{"formula": "BaAt2", "sg": "P-62m", "case": "at 300 K", "xc": "ML-r2SCAN+rVV10", "percentage contribution of four-phonon processes to the scattering of heat-carrying phonons": 19.7}
{"formula": "Hf₄MoW₁₈C₆", "sg": "I4̄m2", "xc": "ML-r2SCAN meta-GGA", "largest intraband plasma frequency [eV]": 3.69}